ML estimates for real and hypothetical materials (not calculations).

crystal  theory  remark  interfacial work of separation [J/m²]
orthorhombic Co2Si (001) deposited on InSe (0001) [P-6m2]  ML-r2SCAN+rVV10  this method failed a lab check  0.8
tetragonal LaOCl (001) deposited on cubic Dy2O3 (110)  ML-r2SCAN+rVV10  this method failed a lab check  0.5
Fm-3m SrS(100) on P2/c YTaO4(010), fit 2  ML-r2SCAN+rVV10  this method failed a lab check  0.6
tetragonal W5Si3 (100) deposited on tetragonal Cu2WS4 (001)  ML-r2SCAN+rVV10  this method failed a lab check  1.2
tetragonal Sn (100) deposited on orthorhombic LaCrO3 (110)  ML-r2SCAN+rVV10  this method failed a lab check  0.9
rhombohedral ZnTiO3 (0001) deposited on cubic Ge (111)  ML-r2SCAN+rVV10  this method failed a lab check  1.0
Pnnm CuSe2(101) on P4/nmm ZrS(001)  ML-r2SCAN+rVV10  this method failed a lab check  1.1
hexagonal Ru2B3 (10-11) deposited on tetragonal CdSnAs2 (100)  ML-r2SCAN+rVV10  this method failed a lab check  2.1
monoclinic Lu2SiO5 (20-1) deposited on cubic K3Sb (111)  ML-r2SCAN+rVV10  this method failed a lab check  0.8
cubic SrMnO3 (110) deposited on trigonal CaMg2N2 (0001)  ML-r2SCAN+rVV10  this method failed a lab check  1.3
Fm-3m NdTe(100) on Fm-3m LiH(100)  ML-r2SCAN+rVV10  this method failed a lab check  0.4
Pmmn RuB2(110) on P63mc InN(11-20)  ML-r2SCAN+rVV10  this method failed a lab check  2.5